# Properties predicted by machine learning for materials that may not exist (not first-principles results)

In in Al at 650 K | ML-DFT (r2SCAN) | free energy of segregation to grain boundaries -0.50 eV
NaSbO3/LaScO3 heterojunction on a (001) LiNbO3 substrate | an ML model of a dielectric-dependent hybrid + SOC (remark: this method failed a lab check) | hole barrier from the first layer into the second -0.98 eV
a-Te0.63Mg0.37O0.832N0.532 | ML-hybrid DFT (HSE06) (remark: a learned potential made the glass) | predicted gap with tail states 2.78 eV
amorphous Al71Ta23La6 oxide | ML-r²SCAN+rVV10 (remark: a learned potential made the glass) | formation energy -3.21 eV/atom
R-3m PtTe(0001) covered by Fm-3m NaF(100) | ML-r²SCAN+rVV10 (remark: this method failed a lab check) | work of separation 0.28 J/m²
GeS homobilayer | ML-r²SCAN+rVV10 (remark: this method failed a lab check) | work of separation 0.461 J/m²
ZnGaSn in I41md | ML-DFT (r2SCAN) | plasma frequency 7.76 eV
Hf7TiSn8O32 in Fmmm, neutral O vacancy, O-rich | ML-DFT (r2SCAN) | formation energy 4.46 eV
a-Si27Sb5Se43Te25 | ML-r²SCAN+D3 (remark: a learned potential made the glass) | formation energy -0.23 eV/atom
AlGaN2(0001) with a CoSb overlayer | ML-DFT (r2SCAN) | interface energy 1.67 J/m²
BaAc8Ir4 in P-3, (01-11) surface plane | ML-DFT (r2SCAN) | work function 2.57 eV
amorphous 66.7MgO-29.3Al2O3-4Ta2O5 (mol%) | ML-DFT (r2SCAN) (remark: a learned potential made the glass) | static dielectric constant 10.1
SrAlH5 in Pbcm | ML-DFT (r2SCAN) (remark: without LO-TO splitting) | highest zone-center phonon 1801 cm⁻¹
SbAu8 in P-1 | ML-r²SCAN+rVV10 | shear modulus 17.0 GPa
RbNa2 in P63/mmc, (10-10) surface plane | ML-DFT (r2SCAN) | work function 2.24 eV
α-In2Se3 monolayer (tetrahedral In down) in contact with Rh(110) | ML-r²SCAN+rVV10 | unrelaxed work of separation 2.82 J/m²